Estimates for ideal, clean interfaces

We ran ML-predicted r2SCAN+rVV10 on cubic holmium nitride (100) with a cubic TmAu(100) overlayer (remark: this method failed a lab check: work of separation) and found that its work of separation is 2.62 J/m².
When cubic LuPd(100) with a cubic nickel(110) overlayer is calculated with ML-predicted r2SCAN+rVV10, the work of separation is 4.23 J/m².
When F-43m CdS(110) on Pa-3 PtAs2(110) is calculated with ML-predicted r2SCAN+rVV10, the work of separation is 1.13 J/m².
When orthorhombic CaTi₂O₄(001) with a rhombohedral bismuth(0001) overlayer is calculated with ML-predicted r2SCAN+rVV10, the work of separation is 0.91 J/m².
We ran ML-predicted r2SCAN+rVV10 on hexagonal cadmium sulfide (0001)A with a cubic platinum(111) overlayer (remark: this method failed a lab check: work of separation) and found that its work of separation is 1.81 J/m².
We ran ML-predicted r2SCAN+rVV10 on Pm-3m VTc(110) on Im-3m Li(100) and found that its work of separation is 2.37 J/m².
We ran ML-predicted r2SCAN+rVV10 on orthorhombic Cd₂GeAs₄(001) with a cubic LaNi₂(110) overlayer (remark: this method failed a lab check: work of separation) and found that its work of separation is 2 J/m².
We ran ML-predicted r2SCAN+rVV10 on P4/mbm Hf3Ge2(100) on P63/mcm Hf5Ge3(10-10) and found that its work of separation is 3.47 J/m².
When rhombohedral Ti₈C₅(0001) with a hexagonal dysprosium(0001) overlayer is calculated with ML-predicted r2SCAN+rVV10, the work of separation is 3.45 J/m².
We ran ML-predicted r2SCAN+rVV10 on cubic TiRu(100) with a monoclinic titanium monoxide (201̄) overlayer and found that its work of separation is 3.54 J/m².
When Cmce Ga(111) on Pmmn Cu3Al(001) is calculated with ML-predicted r2SCAN+rVV10, the work of separation is 2.2 J/m².
When I4/mcm Ta5Si3(211) on I4/mmm Ba2ZrS4(001) is calculated with ML-predicted r2SCAN+rVV10 (remark: this method failed a lab check: work of separation), the work of separation is 1.34 J/m².